According to ML-r2SCAN+U, Ba2Na3V2F14 (No. 12) (remark: without LO-TO splitting) has a highest phonon wavenumber at q = 0 (without LO–TO splitting) of 599 cm^-1.

At the ML-r2SCAN meta-GGA level, Cs3PO4 (No. 29) (remark: without LO-TO splitting) shows a highest phonon wavenumber at q = 0 (without LO–TO splitting) of 1000 cm^-1.

According to ML-r2SCAN+rVV10, ordered Mg0.25Zn0.75Te (No. 121) (remark: without LO-TO splitting) has a highest phonon wavenumber at q = 0 (without LO–TO splitting) of 263 cm^-1.

At the ML-r2SCAN+U level, Al2Mo4O9 (No. 150) (remark: without LO-TO splitting) shows a highest phonon wavenumber at q = 0 (without LO–TO splitting) of 733 cm^-1.

According to ML-r2SCAN meta-GGA, Gd2Hf2O5S2 (No. 5) (remark: without LO-TO splitting) has a highest phonon wavenumber at q = 0 (without LO–TO splitting) of 758 cm^-1.

At the ML-r2SCAN meta-GGA level, C7H11NOS (No. 2) (remark: without LO-TO splitting) shows a highest phonon wavenumber at q = 0 (without LO–TO splitting) of 3192 cm^-1.

At the ML-r2SCAN meta-GGA level, SrRh2Se4 (No. 174) (remark: without LO-TO splitting) shows a highest phonon wavenumber at q = 0 (without LO–TO splitting) of 249 cm^-1.

At the ML-r2SCAN meta-GGA level, AgGaCr4S8 (No. 216) (remark: without LO-TO splitting) shows a highest phonon wavenumber at q = 0 (without LO–TO splitting) of 394 cm^-1.

According to ML-HSEsol, Ga3SbP3H3 (No. 36) (remark: without LO-TO splitting) has a highest phonon wavenumber at q = 0 (without LO–TO splitting) of 2134 cm^-1.

According to ML-PBE0, Cs2Rb3TlTa2O8 (No. 1) (remark: without LO-TO splitting) has a highest phonon wavenumber at q = 0 (without LO–TO splitting) of 885 cm^-1.

At the ML-r2SCAN meta-GGA level, ScCuOS (No. 156) (remark: without LO-TO splitting) shows a highest phonon wavenumber at q = 0 (without LO–TO splitting) of 542 cm^-1.

According to ML-r2SCAN+rVV10, N6H8CoO4 (C2/c) (remark: without LO-TO splitting) has a highest phonon wavenumber at q = 0 (without LO–TO splitting) of 3519 cm^-1.

According to ML-r2SCAN meta-GGA, Ti6TeSeO16 (P1) (remark: without LO-TO splitting) has a highest phonon wavenumber at q = 0 (without LO–TO splitting) of 888 cm^-1.

At the ML-PBE0 level, LiB3O2N2 (No. 115) (remark: without LO-TO splitting) shows a highest phonon wavenumber at q = 0 (without LO–TO splitting) of 1191 cm^-1.

According to ML-r2SCAN meta-GGA, TiPdSn (No. 194) (remark: without LO-TO splitting) has a highest phonon wavenumber at q = 0 (without LO–TO splitting) of 229 cm^-1.

At the ML-r2SCAN meta-GGA level, Y2Sc11Ga6N19 (No. 15) (remark: without LO-TO splitting) shows a highest phonon wavenumber at q = 0 (without LO–TO splitting) of 730 cm^-1.

According to ML-r2SCAN+rVV10, Rb3K2RhBi2 (No. 166) (remark: without LO-TO splitting) has a highest phonon wavenumber at q = 0 (without LO–TO splitting) of 170 cm^-1.

At the ML-r2SCAN+U level, natisite-type Li2VSiO5 (remark: without LO-TO splitting) shows a highest phonon wavenumber at q = 0 (without LO–TO splitting) of 1058 cm^-1.

At the ML-r2SCAN meta-GGA level, CsLuP2O7 (P21/c) (remark: without LO-TO splitting) shows a highest phonon wavenumber at q = 0 (without LO–TO splitting) of 1238 cm^-1.

According to ML-r2SCAN meta-GGA, Na2Co2TiS6 (No. 162) (remark: without LO-TO splitting) has a highest phonon wavenumber at q = 0 (without LO–TO splitting) of 370 cm^-1.

At the ML-r2SCAN+rVV10 level, Ba2CaP2 (No. 72) (remark: without LO-TO splitting) shows a highest phonon wavenumber at q = 0 (without LO–TO splitting) of 295 cm^-1.

At the ML-r2SCAN meta-GGA level, EuNiGe (P21/c) (remark: without LO-TO splitting) shows a highest phonon wavenumber at q = 0 (without LO–TO splitting) of 268 cm^-1.

At the ML-r2SCAN meta-GGA level, V10Ge6B (No. 162) (remark: without LO-TO splitting) shows a highest phonon wavenumber at q = 0 (without LO–TO splitting) of 554 cm^-1.

According to ML-r2SCAN meta-GGA, SrGa3Fe3CoF20 (C2/m) (remark: without LO-TO splitting) has a highest phonon wavenumber at q = 0 (without LO–TO splitting) of 611 cm^-1.

According to ML-r2SCAN meta-GGA, La4TaAs2O13 (No. 4) (remark: without LO-TO splitting) has a highest phonon wavenumber at q = 0 (without LO–TO splitting) of 827 cm^-1.

According to ML-r2SCAN meta-GGA, Sr2Y3HfNO7 (No. 36) (remark: without LO-TO splitting) has a highest phonon wavenumber at q = 0 (without LO–TO splitting) of 719 cm^-1.

According to ML-r2SCAN meta-GGA, SrIn5 (No. 191) (remark: without LO-TO splitting) has a highest phonon wavenumber at q = 0 (without LO–TO splitting) of 150 cm^-1.

At the ML-r2SCAN+rVV10 level, ordered Ba0.5Ca0.5I1.5Br0.25Cl0.25 (No. 4) (remark: without LO-TO splitting) shows a highest phonon wavenumber at q = 0 (without LO–TO splitting) of 218 cm^-1.

According to ML-r2SCAN meta-GGA, ZnHf2O7 (No. 2) (remark: without LO-TO splitting) has a highest phonon wavenumber at q = 0 (without LO–TO splitting) of 1137 cm^-1.

According to ML-r2SCAN meta-GGA, SrAl2S(BS3)2 (P-6) (remark: without LO-TO splitting) has a highest phonon wavenumber at q = 0 (without LO–TO splitting) of 861 cm^-1.

At the ML-r2SCANh level, NaLi2Sb (No. 225) (remark: without LO-TO splitting) shows a highest phonon wavenumber at q = 0 (without LO–TO splitting) of 299 cm^-1.

According to ML-r2SCAN meta-GGA, Ni2CoAl (Fm-3m) (remark: without LO-TO splitting) has a highest phonon wavenumber at q = 0 (without LO–TO splitting) of 332 cm^-1.